# Predictions of a model fitted to DFT for materials that may not exist (not simulated directly)

- BaSGe (P-6m2), (0001) surface: ML-r2SCAN direction-averaged surface stress (tensile positive) 0.15 N/m
- LaMnPaO6 (#149), (11-20) face: ML-r2SCAN+U direction-averaged surface stress (tensile positive) 0.64 N/m
- Ba6Sr3Pd (R-3m), (0001) surface: ML-r2SCAN direction-averaged surface stress (tensile positive) 0.01 N/m
- ThFeSi (P4/nmm), (001) surface: ML-r2SCAN direction-averaged surface stress (tensile positive) 1.43 N/m
- Sr2PtAg2Ga7 (#166), (0001) face: ML-r2SCAN direction-averaged surface stress (tensile positive) 1.05 N/m
- popovite (Cu5O2(AsO4)2), (001) face: ML-r2SCAN direction-averaged surface stress (tensile positive) 0.47 N/m
- K2PtCl4 (#123), (001) face: ML-r2SCAN+rVV10 direction-averaged surface stress (tensile positive) -0.16 N/m
- La7Tc7MoPd (#81), (120) face: ML-r2SCAN direction-averaged surface stress (tensile positive) 1.34 N/m
- ordered Hf0.25Zr0.75Ta2 (#164), (0001) face: ML-r2SCAN direction-averaged surface stress (tensile positive) 1.72 N/m
- Sr5Hg3 (#140), (100) face: ML-r2SCAN direction-averaged surface stress (tensile positive) 0.25 N/m
- BaPtBi (#194), (10-12) face: ML-r2SCAN+rVV10 direction-averaged surface stress (tensile positive) 0.40 N/m
- Ti2NiP5 (#62), (001) face: ML-r2SCAN direction-averaged surface stress (tensile positive) 1.95 N/m